All results below come from a machine-learned surrogate that estimates what the named method would give; none is a calculation or measurement. Some random noise has been added.

The table lists the surrogate r2SCAN solute segregation energy (energy with the dopant at its preferred interface site less that with it in the semiconductor) for the platinum interstitial where Yb3Ge5 meets Ge(100) (remark: an idealized interface) as -3.2 eV.
For an interstitial cobalt atom at the interface of Si(111) with an overlayer of Pt2Ga3 (remark: an idealized interface), the dopant segregation energy (positive if the dopant prefers the semiconductor interior to every interface site) at the surrogate r2SCAN level of theory is -1.6 eV.
For tungsten at an interstitial site where PtGe2 meets Si(110) (remark: an idealized interface), surrogate r2SCAN gives the segregation energy (negative when the best interface site is more stable than a site inside the semiconductor) as -2.57 eV.
For reference, the surrogate r2SCAN bulk-to-interface transfer energy (dopant energy at the best interface site minus that in the semiconductor) for the a-Sn0.6Zn0.4O1.6/Si(100) interface with chlorine at an interstitial site (remark: an idealized interface; a learned potential made the glass) is about -1.8 eV.
Surrogate r2SCAN predicts the segregation energy (dopant energy at the best interface site minus that inside the semiconductor) for the V3Pd (relaxed from COD 1523039)/SiGe(110) interface with one zinc atom in place of a host Si atom (remark: an idealized interface) to be about -1.50 eV.
Going by surrogate r2SCAN, the segregation energy (best interface site versus semiconductor bulk, negative values favour pile-up) for interstitial cobalt at the interface of V3Pt on Ge(111) (remark: an idealized interface) should be -1.6 eV.
Applied to a substitutional antimony atom at the interface of Ge(110) with an overlayer of Hf5Si3 (remark: an idealized interface), surrogate r2SCAN gives the interface segregation energy (referenced to the dopant inside the semiconductor, negative if the best interface site attracts it) as about -1.2 eV.
For the interfacial segregation energy (energy at the preferred interface site, taking the semiconductor interior as zero) of a single antimony atom replacing Si at the buried interface of YRh5 (relaxed from COD 1523668)-covered Si(110) (remark: an idealized interface), surrogate r2SCAN yields about -1.71 eV.
For one silver atom in an interstitial position at the interface between TiCu2Al (relaxed from COD 1541231) and Si(111) (remark: an idealized interface), the dopant segregation energy (positive if the dopant prefers the semiconductor interior to every interface site) expected from surrogate r2SCAN is about -1.77 eV.
Entry for zinc at a site normally held by Si at the buried interface of Hf5Ga3-covered SiGe(110) (remark: an idealized interface): surrogate r2SCAN segregation energy (negative when the best interface site is more stable than a site inside the semiconductor) = about -1.3 eV.
We report the surrogate r2SCAN interface segregation energy for the Ir2Si/Ge(111) heterointerface hosting manganese at an interstitial site (remark: an idealized interface) as -2.5 eV.
For a system consisting of an extra niobium atom between lattice sites at the Si(100) face beneath a layer of Ni3Sn4 (relaxed from COD 2106093) (remark: an idealized interface), the surrogate r2SCAN dopant segregation energy is -2.0 eV.
